Values estimated by a neural network for known or invented materials

When ordered Mg0.75Zn0.25S (space group I-42m) is calculated with ML-r2SCAN (remark: without LO-TO splitting), the highest-frequency Γ mode without LO–TO splitting is 353 cm^-1.
We ran ML-r2SCAN+rVV10 on amorphous Ge0.11Sb0.12Te0.51Se0.26 (remark: a learned potential made the glass) and found that its ΔEf is 0.0 eV per atom.
When interstitial Tl in TlAuUSe3 (space group Cmcm) is calculated with ML-HSE06 (remark: further charges may be stable), the (+/0) thermodynamic transition level above the valence band edge is 1.4 eV.
When K(110) on BaWO4(001) (scheelite type) is calculated with ML-r2SCAN+rVV10 with HSE06 band edges, the Schottky barrier to the conduction band is 0.6 eV.
We ran ML-r2SCAN on SrMg2GaSn2 (space group P-3m1) and found that its shear modulus of elasticity is 15 GPa.
When the C3H7NO2 (001) surface (space group P212121) is calculated with ML-r2SCAN+rVV10, the VBM depth below vacuum is 6.0 eV.
When amorphous AlBSiOxNy (Al:B:Si = 59:23:18, O:N = 63:37) is calculated with ML-r2SCAN+rVV10 (remark: a learned potential made the glass), the volumetric mass density is 2.8 g/cm³.
When amorphous Ta64Fe25Y11 oxide is calculated with ML-r2SCAN (remark: a learned potential made the glass), the static k value is 18.